Properties predicted by machine learning for known or invented materials (not first-principles results).

compound; symmetry; theory; Debye-averaged speed of sound [km s⁻¹]
BeGe; #109; ML-r2SCAN; 3.9
KY2AgS4; #63; ML-r2SCAN; 3.0